GeTeSe [P-4, No. 81] was studied in ML-r2SCAN and r2SCAN+rVV10, where its high-frequency dielectric constant equals 9.
NiZrF6 [R-3] was studied in ML-HSE06, where its high-frequency dielectric constant equals 2.2.
Within ML-HSE06, Ba2Y2O5 [C2/m, No. 12] is found to have a high-frequency dielectric constant of 3.6.
Within ML-HSE06, manganese telluride [Fm-3m, No. 225] is found to have a high-frequency dielectric constant of 11.
Within ML-r2SCAN, MgMoN2 [R3m, No. 160] is found to have an optical dielectric constant calculated with r2SCAN of 12.
Within ML-r2SCAN, Sc2O3(TeO3) [Imm2, No. 44] is found to have a high-frequency dielectric constant of 4.1.
K2SrV4O12 [P-1, No. 2] was studied in ML-HSE06, where its high-frequency dielectric constant equals 3.0.
CaMnF4 [P4_2/mnm, No. 136] was studied in ML-HSE06, where its high-frequency dielectric constant equals 2.1.
Within ML-r2SCAN+U and PBEsol+U, V3Ni7PbO13 [C2/m] is found to have a high-frequency dielectric constant of 7.8.
Gd6Y2Mg3Ir4O24 [Cmc2_1, No. 36] was studied in ML-HSE06, where its high-frequency dielectric constant equals 5.8.
Ta3Ti5Tl5As2O25 [Pnma, No. 62] was studied in ML-r2SCAN, where its optical dielectric constant calculated with r2SCAN equals 5.3.
C2H7Cl2MnNO2 [C2/c, No. 15] was studied in ML-HSE06, where its high-frequency dielectric constant equals 2.6.